- cubic NdPt2 (100)/TiO2 (100) (P42/mnm): ML-r2SCAN+rVV10 (remark: this method failed a lab check) work of separation 1.9 J/m2